Rough figures, taken from calculations and perturbed at random

diamond, S on C's site next to S on C's site; approximate HSE06; thermodynamic 0/-1 level above the valence band 4.2 eV
hexagonal La2O3 in P-3m1, Al-on-La substitution immediately neighbouring Zr on the La sublattice; approximate HSE06 (remark: the host may rearrange around Al_La–Zr_La(+2)); +2/+1 ionization level above the VBM 0.25 eV
Hf0.5Zr0.5O2 in hafnia's polar orthorhombic form, with Hf and Zr in alternate (001) planes, Ga on Hf's site next to Y on Zr's site; approximate HSE06 (remark: Ga_Hf–Y_Zr(-4) can rearrange into a lower defect; some electrons of Ga_Hf–Y_Zr(-4) may be the host's own; the host may rearrange around Ga_Hf–Y_Zr(-4)); transition level for -2/-4 relative to the VBM 4.97 eV
zinc-blende BAs, complex of a Be_B substitution and Be substituting for B; approximate HSE06; -1/-2 thermodynamic level (from VBM) -0.12 eV
beta-Ga2O3, nearest-neighbour configuration of the Zr_Ga substitutional defect and the Li_Ga substitutional defect; approximate HSE06; ε(+1/0) − E_V 0.97 eV
monoclinic ZrO2, Cl on O's site; approximate HSE06 (remark: the host may rearrange around Cl_O(+3)); +3/+1 thermodynamic level (from VBM) 0.42 eV
wurtzite AlN in P63mc, complex of S at a site normally held by N and a vacancy on the Al sublattice at nearest-neighbour separation; approximate HSE06 (remark: S_N–v_Al can rearrange into a lower defect); E(-1/-2) − E_VBM 2.26 eV
rutile GeO2 in P42/mnm, Ge monovacancy immediately neighbouring a single Si atom replacing Ge; approximate HSE06 (remark: the host may rearrange around Si_Ge–v_Ge(0); Si_Ge–v_Ge can rearrange into a lower defect); transition level above valence band (0/-2) 1.03 eV
bixbyite Y2O3, N on O's site next to Si on Y's site; approximate HSE06; position of the +1/0 level above the VBM 1.98 eV
bulk 2H-WS2, nitrogen on the sulfur site next to a N_S substitution; approximate HSE06 (remark: N_S–N_S(-1) has its parts in two layers; N_S–N_S(-2) has its parts in two layers); (-1/-2) level measured from the valence band maximum 0.55 eV
4H-SiC in P63mc, O_i interstitial beside silicon at a carbon site; approximate HSE06; transition level above valence band (0/-2) 2.23 eV
β-Si3N4, C_Si-V_Si complex; approximate HSE06 (remark: the host may rearrange around C_Si–v_Si(-2); C_Si–v_Si(-4) may not be converged; C_Si–v_Si can rearrange into a lower defect); ε(-2/-4) referenced to the valence band edge 3.76 eV